Values estimated by a neural network for possibly hypothetical materials.

At the ML-r2SCAN+rVV10 with HSE06 band edges level, P21/m HfSe3(001) on R3m MoS2(0001) shows an Ev(HfSe3) - Ev(MoS2) of -0.1 eV. According to ML-r2SCAN+rVV10 with HSE06 band edges, P63/mmc WS2(0001) on Fm-3m SnTe(110) has an Ev(WS2) - Ev(SnTe) of -1.0 eV. At the ML-r2SCAN+rVV10 with HSE06 band edges level, ε-GaSe (0001) on a LaNbO4 (22-1) substrate shows an Ev(GaSe) - Ev(LaNbO4) of 2.2 eV. According to ML-r2SCAN+rVV10 with HSE06 band edges, LaP (100) on a Gd2O3 (110) substrate (remark: 4f levels left out) has an Ev(LaP) - Ev(Gd2O3) of 3.2 eV. According to ML-r2SCAN+rVV10 with HSE06 band edges, trigonal La2O3 (0001) on a Ta2O5 (111) substrate has an Ev(La2O3) - Ev(Ta2O5) of 0.5 eV. According to ML-r2SCAN+rVV10 with HSE06 band edges, Cs2Se3 (110) on a Ba3Nb2O8 (0001) substrate has an Ev(Cs2Se3) - Ev(Ba3Nb2O8) of 2.0 eV. According to ML-r2SCAN+rVV10 with HSE06 band edges, PbF2 (111) on a hexagonal ZnS (0001)A [4H polytype] substrate has an Ev(PbF2) - Ev(ZnS) of -1.3 eV. According to ML-r2SCAN+rVV10 with HSE06 band edges, AgLaOS (102) on a RbBr (100) substrate has an Ev(AgLaOS) - Ev(RbBr) of 2.3 eV. At the ML-r2SCAN+rVV10 with HSE06 band edges level, NdGaO3 (001) on a Gd3Ga5O12 (110) substrate (remark: 4f levels left out) shows an Ev(NdGaO3) - Ev(Gd3Ga5O12) of 0.3 eV. At the ML-r2SCAN+rVV10 with HSE06 band edges level, P-4m2 AlInP2(001) [zincblende (100)] on P42/mnm PtO2(100) shows an Ev(AlInP2) - Ev(PtO2) of 0.6 eV. At the ML-r2SCAN+rVV10 with HSE06 band edges level, RhF3 (01-12) on a GaAs (100) substrate, coincidence cell 2 shows an Ev(RhF3) - Ev(GaAs) of -1.5 eV. According to ML-r2SCAN+rVV10 with HSE06 band edges, BaWO4 (101) on a monoclinic ZrO2 (110) substrate, coincidence cell 2 has an Ev(BaWO4) - Ev(ZrO2) of -1.3 eV. According to ML-r2SCAN+rVV10 with HSE06 band edges, Pnma CaTiO3(010) on R-3m BaSiF6(11-20) has an Ev(CaTiO3) - Ev(BaSiF6) of 3.2 eV. At the ML-r2SCAN+rVV10 with HSE06 band edges level, MgF2 (100) on a RbTmS2 (0001) substrate (remark: 4f levels left out) shows an Ev(MgF2) - Ev(RbTmS2) of -7.2 eV. According to ML-r2SCAN+rVV10 with HSE06 band edges, CaMg2As2 (10-11) on a Li2AgSb (100) substrate has an Ev(CaMg2As2) - Ev(Li2AgSb) of -1.6 eV. According to ML-r2SCAN+rVV10 with HSE06 band edges, RbBr (100) on an InVO4 (010) substrate has an Ev(RbBr) - Ev(InVO4) of 1.4 eV.